# Machine-learning estimates for possibly hypothetical materials (not calculations)

Within ML-r2SCAN+rVV10, Y2NI3 [C2/m] is found to have a hole mass of 1.30 m_e.

Within ML-r2SCAN, Ti4Sr3BaO12 [P4/mmm] is found to have a hole mass of 1.97 m_e.

ZnSiP2 [Pna21] was studied in ML-r2SCAN, where its hole mass equals 0.52 m_e.

Within ML-r2SCAN+U, Ti4Co6O15 [P-1] is found to have a hole mass of 9.7 m_e.

ordered Rb0.375K0.625Br [Im-3m] was studied in ML-r2SCAN+rVV10, where its hole mass equals 2.96 m_e.

Rh3S7P [R3m] was studied in ML-r2SCAN+U, where its hole mass equals 1.53 m_e.

NH4GaGeO4 [I-4] was studied in ML-r2SCAN, averaged at 300 K, over all directions, where its mean hole mass equals 6.8 mₑ.

Sn2Sb2Te2SeI2O [P321] was studied in ML-r2SCAN+rVV10, where its hole mass equals 0.45 m_e.

Within ML-r2SCAN+rVV10, HgTeS3 [P21] is found to have a hole mass of 1.29 m_e.

Within ML-r2SCAN+rVV10, C13H17BO3 [P-1] is found to have a hole mass of 8.6 m_e.

Within ML-r2SCAN, YAgLiF5 [C2/c] is found to have a hole mass of 15.0 m_e.

MgGeP2O8 [C2/m] was studied in ML-r2SCAN, where its hole mass equals 1.99 m_e.

Within ML-r2SCAN+U, VCoSb2Pb4O12 [P21/c] is found to have a hole mass of 4.5 m_e.

Within ML-r2SCAN+rVV10, GaScSr2Te5 [Cmc21] is found to have a hole mass of 0.71 m_e.

Within ML-r2SCAN+rVV10, Ag2H5C6S3O7F [Pm] is found to have a hole mass of 2.98 m_e.

Within ML-r2SCAN, Pr3GeO9P [P21/c] is found to have a hole mass of 8.5 m_e.